Task: estimate the ML-HSE06 hybrid DFT result for Mg2Ti2GeSiO10 (space group C2).
Answer: ion-clamped dielectric constant 3.73